formula  space group  case  method  remark  charge-state transition level (0/+1) referenced to the VBM [eV]
K2Pb(TeO4)2  R-3m  Bi on Pb's site  ML-HSE06  further charges may be stable  3.3
S<sub>3</sub>Sc<sub>2</sub>  P-1, triclinic  Hf replacing Sc  ML-HSE06  further charges may be stable  2.2
Eu<sub>2</sub>O<sub>7</sub>Si<sub>2</sub>  P2<sub>1</sub>/m, monoclinic  O self-interstitial  ML-HSE06  further charges may be stable  0.8
GePtSe  Pca2<sub>1</sub>, orthorhombic  N replacing Se  ML-DD-RSH-CAM  further charges may be stable  0.0
ordered Ba<sub>0.5</sub>Ca<sub>0.5</sub>O  P3m1, trigonal  missing O atom  ML-DD-RSH-CAM  further charges may be stable  4.6
GeSr<sub>2</sub>  Pnma, orthorhombic  Nd replacing Sr  ML-r2SCAN with HSE06 band edges  further charges may be stable; 4f levels left out  0.8
Al<sub>2</sub>Mg<sub>2</sub>S<sub>5</sub>  P-3m1, trigonal  Mg-on-Al antisite defect  ML-HSE06  further charges may be stable  0.2
As<sub>5</sub>Sn<sub>2</sub>  C2/m, monoclinic  Sn-on-As antisite defect  ML-r2SCAN with HSE06 band edges  further charges may be stable  0.1